A fitted model's guesses for possibly hypothetical materials (not first-principles results).

We ran ML-HSE06 hybrid DFT on Ca₃P₂S₈ (P3̄m1) and found that its predicted VBM–CBM gap is 2.7 eV.
We ran ML-HSE06 hybrid DFT on Pd₂SrO₄ (I4₁/a) and found that its predicted VBM–CBM gap is 0.0 eV.
When SbI₃F₆ (P1̄) is calculated with ML-HSE06 hybrid DFT, the predicted VBM–CBM gap is 1.9 eV.
We ran ML-HSE06 hybrid DFT on ZrZnHgO₄ (Imma) and found that its predicted VBM–CBM gap is 2.6 eV.
When Fe₃UCaSi₄O₁₄ (P1̄) is calculated with ML-HSE06 hybrid DFT, the predicted VBM–CBM gap is 2.2 eV.
When NbAlO₄ (Pbcn) is calculated with ML-HSE06 hybrid DFT, the predicted VBM–CBM gap is 4.3 eV.
We ran ML-HSE06 hybrid DFT on AgIn₃Cr₂GdRb₃O₁₄ (P1̄) and found that its predicted VBM–CBM gap is 2.6 eV.
We ran ML-HSE06 hybrid DFT on InAl₄Sc₂B₂N₉ (P6₃mc) and found that its predicted VBM–CBM gap is 3.5 eV.